Neither calculated nor measured, every value below is a machine-learned model's estimate of what the named method would find. Some random noise has been added.

As for a film of Ir(111) on baddeleyite-type ZrO2(111) with N at a dose of 2.0e14 cm^-2 at the interface (remark: this method failed a lab check: a work of adhesion's change between two substrates), the relaxed work of separation (cost per unit area of detaching the film, with the impurity on the more favourable face) with surrogate r2SCAN+rVV10 comes out at about 1.09 J/m².
For the work of adhesion (energy per area to part the interface into relaxed surfaces, leaving the impurity where the energy is lower) for Ce(001) on Ta2C(01-12) (anti-CdI2 structure) with C at an areal density of 4.4 nm^-2 between them (remark: not checked against measurements), the surrogate r2SCAN value is about 2.9 J/m².
In the case of the Nb(110)-on-ilmenite-type MgTiO3(10-14) interface carrying B at a coverage of 2/3 ML (remark: not checked against measurements), the work of separation (relaxed separated slabs minus the joined interface, per unit area, with the impurity on its preferred side) from surrogate r2SCAN is 0.97 J/m².
Method: surrogate r2SCAN+rVV10; property: work of separation (relaxed, with the impurity staying on whichever surface gives the lower energy); structure: a film of TiN(001) on LaPO4(010) (monazite structure) with 3.5 atoms/nm² of Mg at the interface (remark: this method failed a lab check: a work of adhesion's change between two substrates); value: 0.68 J/m2.
According to surrogate r2SCAN, the film-substrate work of separation (including relaxation, with the impurity remaining on the surface where it is more stable) for NiAl(110) on FeB-type ZrSi(111) with 7.0 atoms of F per square nanometre trapped beneath the film (remark: not checked against measurements) equals 0.6 J/m².
The entry for the interface between Au(111) and ZrO2(001) (baddeleyite structure) containing 1.10 ML of Mn (remark: this method failed a lab check: a work of adhesion's change between two substrates) records the surrogate r2SCAN+rVV10 relaxed film-substrate work of separation as 2.22 J/m2.
Surrogate r2SCAN+rVV10 | the Ag(111)/Ti-ended Ti2SC(0001) (211 MAX structure) junction incorporating N at a dose of 1.5e15 cm^-2 (remark: this method has passed no lab check, and failed one on pairs that react) | relaxed work of separation (cost per unit area of detaching the film, with the impurity on the more favourable face) | 1.1 J/m2
The predicted impurity-modified work of separation for Bi(0001)/RuB2(110) (ruthenium diboride structure) with Cl at a coverage of 2.43 ML between film and substrate (remark: this method has passed no lab check, and failed one on pairs that react), using surrogate r2SCAN+rVV10, is 1.2 J/m2.
Checked the surrogate r2SCAN separation energy per unit area (after relaxation, impurity kept on the side that minimizes the energy) for Bi(0001) on Sc-ended aluminium diboride-type ScB2(0001) with 9.9 atoms of H per square nanometre where the two meet (remark: not checked against measurements) and got 0.49 J/m².
Modelling the interface between V(110) and V-ended cubic perovskite-type SrVO3(001) containing 1.0e15 atoms/cm² of Ti (remark: not checked against measurements) with surrogate r2SCAN, one finds that the impurity-modified work of separation is 3.80 J/m2.
The table lists the surrogate r2SCAN work of separation (relaxed separated slabs minus the joined interface, per unit area, with the impurity on its preferred side) for the TiN(001)/BaO-ended cubic perovskite-type BaTiO3(001) stack with Mn at an areal density of 5.0 nm^-2 between the layers (remark: not checked against measurements) as about 1.0 J/m².
For the work of separation (relaxed, with the impurity staying on whichever surface gives the lower energy) for the interface between Au(001) and Sc2O3(110) (bixbyite structure) containing F at 0.88 monolayer coverage (remark: not checked against measurements), the surrogate r2SCAN value is 1.52 J/m².
For the interface between Au(111) and YVO4(100) (zircon structure) containing O at 0.83 monolayer coverage (remark: not checked against measurements), the work of separation at the surrogate r2SCAN level of theory is 0.49 J/m2.
The table lists the surrogate r2SCAN+rVV10 work of separation (relaxed separated slabs minus the joined interface, per unit area, with the impurity on its preferred side) for a layer of W(110) on a substrate of rock salt-type HfN(110) with N at a coverage of 0.58 ML sandwiched between them (remark: this method has passed no lab check, and failed one on pairs that react) as about 3.98 J/m².
The surrogate r2SCAN prediction for the relaxed separation work of Sb(0001)/La2O3(0001) (A-type sesquioxide structure) with a sheet density of 5.8e14 C atoms per cm² between film and substrate (remark: not checked against measurements) is about 0.1 J/m2.
The surrogate r2SCAN functional places the relaxed adhesion energy (work per area to split the interface, minimized over which surface keeps the impurity) for TiN(001) deposited over Cl at 11.6 atoms per nm² on pseudobrookite-type Ta3N5(110) (remark: not checked against measurements) at 0.1 J/m2.
At the surrogate r2SCAN level, the relaxed work of separation for the Cu(001)/ZrO2(-111) (baddeleyite structure) interface after the addition of C impurities at 1.0e15 cm⁻² (remark: not checked against measurements) is 0.03 J/m².
